| Compound | Symmetry | Functional | Free-carrier plasma frequency [eV] |
|---|---|---|---|
| Li5LaP2 | Immm | ML-r2SCAN meta-GGA | 2.45 |